ML estimates for possibly hypothetical materials.

With ML-r2SCAN+rVV10, we obtain for a Heusler Co2FeSi(111)/tetragonal Nb3B2(100) stack (remark: this method failed a lab check) a work of separation of 5.42 J/m2. With ML-r2SCAN+rVV10, we obtain for a monoclinic NbTe2(20-1)/cubic Y2Ti2O7(110) stack (remark: this method failed a lab check) a work of separation of 0.32 J/m2. Calculations on a cubic SrF2(111)/hexagonal Zr3Al3C5(0001) stack with ML-r2SCAN+rVV10 (remark: this method failed a lab check) yield a work of separation of 1.14 J/m2. With ML-r2SCAN+rVV10, we obtain for a pyrite-type PdAs2(100)/rhombohedral Al4C3(0001) stack (remark: this method failed a lab check) a work of separation of 0.72 J/m2.